# Machine-learning estimates (not simulated directly)

Calculations on Al6GaPdBa2 (R-3m) with ML-r2SCAN yield a bulk modulus of 60 GPa.